Approximate values from a learned model for possibly hypothetical materials

Calculations on Au(001) bonded to Ti-terminated Ti3SiC2(0001) with ML-r2SCAN+rVV10 (remark: this method failed a lab check) yield a separation work of 4.45 J/m².
With ML-r2SCAN+rVV10 with HSE06 band edges, we obtain for monolayer GeSe on In(101) (remark: this method failed a lab check) an n-type Schottky barrier height of 0.72 eV.
With ML-HSE06+SOC, we obtain for the In0.1875Al0.8125Sb–CdS0.625Te0.375 heterointerface, (110) orientation, at the in-plane lattice constant of GaSb (remark: this method failed a lab check) a ΔE_c (CdS0.625Te0.375 relative to In0.1875Al0.8125Sb) of -1.02 eV.
With ML-r2SCAN, we obtain for a (3-2-12) slab of Os4Th3 in #148 an E_vac − E_F of 3.25 eV.